AlIn₂As₃ (#44) by ML-r²SCAN => bulk modulus 64 GPa
Sc2BiI2 (R-3m) by ML-r2SCAN+rVV10 => bulk modulus 26.4 GPa
Lu3Co2Ni11B8 (C2/m) by ML-r²SCAN => bulk modulus 209 GPa
GeSi7As6 (C2/m) by ML-r²SCAN => bulk modulus 26.2 GPa
Co₃Ge₂As (#62) by ML-r²SCAN => bulk modulus 168 GPa
Ni₈Os₁₂Co₃B₆ (#225) by ML-r²SCAN => bulk modulus 303 GPa
Re₁₂Cu₆La₉Ca₂Ba (#38) by ML-r²SCAN => bulk modulus 78 GPa
Mn₄Cu₃AgO₁₂ (#204) by ML-r2SCAN+U => bulk modulus 222 GPa